Rough figures, taken from calculations and perturbed at random.

For the barrier to long-range migration in three dimensions for Ag hopping between interstitial positions in monoclinic hafnia (q = +1), the approximate HSE value is 2.6 eV.
For Zn hopping between interstitial positions in ordered zinc-blende Si₀.₅Ge₀.₅ (q = 0), the approximate HSE barrier to long-range migration in three dimensions is 0.7 eV.
Going by approximate r²SCAN, the barrier to long-range migration in three dimensions for S migration by the vacancy mechanism in HfSiO4 (I41/amd, zircon-type, on O's site, paired with a vacancy of O, charge +2) should be about 2.53 eV.
We report the approximate r²SCAN migration barrier in the (0 0 1) plane for Cu hopping between interstitial positions in hexagonal boron nitride (q = +1) (remark: The lowest form's or the saddle's largest moves, in the smaller cell and then in HSE06, add up to over 0.8 Å, so HSE06's value is less sure) as about 0.2 eV.
The short answer is that the approximate r²SCAN energy barrier for migration along [0 0 1] for B migration by the interstitial mechanism in HfO2 (P21/c, monoclinic, charge +3) is about 0.61 eV.
The approximate r²SCAN functional places the barrier to long-range migration in three dimensions for Mn migration by the vacancy mechanism in Ru (P63/mmc, hcp, on Ru's site, paired with a vacancy of Ru) at about 1.93 eV.
According to approximate r²SCAN, the barrier to long-range migration in three dimensions for H migration by the interstitial mechanism in C (Fd-3m, diamond-cubic, charge +1) equals about 0.02 eV.
Next is Cl hopping between interstitial positions in zircon-type hafnium silicate (q = -1) (remark: In r2SCAN a form with the displaced host atom further from the guest, or the host further rearranged, lies up to 0.6 eV below the lowest compact form), where approximate r²SCAN puts the energy barrier for migration along [0 0 1] at 0.12 eV.
In this work, the migration barrier in the (0 0 1) plane for P hopping between interstitial positions in bulk 2H-tungsten diselenide (q = +1) (remark: r2SCAN's barrier changed by +0.12 eV from the smaller supercell to the larger, so it may not be converged in the cell's size; At the lowest form or the saddle a carrier is only weakly bound, and spreads over much of the supercell) at the approximate HSE level is about 1.41 eV.
For a system consisting of Ge migration by the interstitial mechanism in Ga2O3 (C2/m, β-phase, charge +4) (remark: In r2SCAN a form with the displaced host atom further from the guest, or the host further rearranged, lies up to 0.1 eV below the lowest compact form), the approximate r²SCAN energy barrier for migration along [0 0 1] is about 0.5 eV.
The barrier to long-range migration in three dimensions that approximate r²SCAN assigns to Ni migration by the vacancy mechanism in TiN (Fm-3m, rock-salt, on Ti's site, paired with a vacancy of Ti) is 2.2 eV.
For Au hopping between interstitial positions in rutile tin dioxide (q = +1), we find the approximate r²SCAN energy barrier for migration along [0 0 1] to be about 0.1 eV.
Here the energy barrier for migration along [0 0 1] for Ti-vacancy-assisted migration of Ti-site Zr in rutile titanium dioxide (q = -4) is given by approximate HSE as about 1.88 eV.
In the case of Si-vacancy-assisted migration of Si-site O in diamond-cubic silicon (q = -1, unpaired electrons: 1) (remark: The program warned of excitonic_instability at the lowest form or on the highest hop, so an electronic state may not be the lowest; In HSE06 the form with 3 unpaired electrons is 0.09 eV lower, and its own barrier is 2.28 eV), the barrier to long-range migration in three dimensions from approximate r²SCAN is about 1.92 eV.
Entry for W hopping between interstitial positions in bixbyite indium(III) oxide (q = +6) (remark: r2SCAN's barrier changed by -1.14 eV from the smaller supercell to the larger, so it may not be converged in the cell's size; In r2SCAN a form with the displaced host atom further from the guest, or the host further rearranged, lies up to 1.2 eV below the lowest compact form): approximate r²SCAN barrier to long-range migration in three dimensions = about 2.21 eV.
We report the approximate HSE barrier to long-range migration in three dimensions for vanadium migration by the interstitial mechanism in Y3Al5O12 (Ia-3d, garnet, charge +4, unpaired electrons: 1) (remark: In r2SCAN a form with the displaced host atom further from the guest, or the host further rearranged, lies up to 0.2 eV below the lowest compact form) as 1.57 eV.
If approximate r²SCAN is used for N-vacancy-assisted migration of N-site As in WC-type tantalum nitride, the resulting migration barrier in the (0 0 1) plane is 5.80 eV.
In the case of Ge migration by the vacancy mechanism in AlN (P63mc, wurtzite, on Al's site, paired with a vacancy of Al, charge -2), the migration barrier in the (0 0 1) plane from approximate HSE is about 2.9 eV.
